These calculated values have been blurred a little, so none is exact.

This section concerns Sn migration by the vacancy mechanism in Ge (Fd-3m, diamond-cubic, on Ge's site, paired with a vacancy of Ge, charge -1, unpaired electrons: 1) (remark: At the lowest form or the saddle a carrier is only weakly bound, and spreads over much of the supercell; The program warned of excitonic_instability at the lowest form or on the highest hop, so an electronic state may not be the lowest), whose ΔEm for 3D migration in approximate r2SCAN is about 1.07 eV.
For Va_Si-mediated Te_Si diffusion in 3C-SiC (q = +1, unpaired electrons: 1), the ΔEm for 3D migration at the approximate r2SCAN level of theory is 5.7 eV.
Our approximate HSE06 estimate of the (0 0 1) in-plane migration barrier for W interstitial migration in wurtzite GaN (q = +2, unpaired electrons: 2) is about 1.6 eV.
[approximate r2SCAN] The Em along [0 0 1] for Mn migration by the interstitial mechanism in GeO2 (P3121, α-quartz, charge +2, unpaired electrons: 5) is about 0.21 eV.
If you need the ΔEm for 3D migration for Al interstitial migration in zinc-blende BN (q = +3), approximate r2SCAN gives about 2.60 eV.
Note that the approximate HSE06 (0 0 1) in-plane migration barrier for Zn interstitial migration in wurtzite BeO (q = +2) is 1.2 eV.
System: Zn interstitial migration in orthorhombic Si₂N₂O (q = 0); functional: approximate HSE06; Em along [0 0 1]: 0.39 eV.
At the approximate HSE06 level, the Em along [0 1 0] for Va_O-mediated N_O diffusion in β-Ga₂O₃ (q = -1) is about 4.14 eV.
Entry for Sb migration by the interstitial mechanism in GaAs (F-43m, zinc-blende, charge +1): approximate HSE06 ΔEm for 3D migration = 1.32 eV.
Our approximate r2SCAN estimate of the ΔEm for 3D migration for Au interstitial migration in cuprite Cu₂O (q = +1) (remark: The lowest form's or the saddle's largest moves, in the smaller cell and then in HSE06, add up to over 0.8 Å, so HSE06's value is less sure) is about 0.23 eV.
With the approximate r2SCAN functional, the Em along [0 0 1] for Fe interstitial migration in orthorhombic Si₂N₂O (q = +2, unpaired electrons: 4) works out to 0.88 eV.
The approximate r2SCAN value of the Em along [0 1 0] for Ta interstitial migration in ordered crystalline InGaZnO₄ (q = +5) (remark: The r2SCAN search in the smaller supercell gave a path whose top lies 0.4 eV above this path's highest saddle in that same cell; In r2SCAN a form with the displaced host atom further from the guest, or the host further rearranged, lies up to 1.2 eV below the lowest compact form) is 1.81 eV.
In this work, the ΔEm for 3D migration for H interstitial migration in rhombohedral LaAlO₃ (q = +1) at the approximate r2SCAN level is about 0.41 eV.
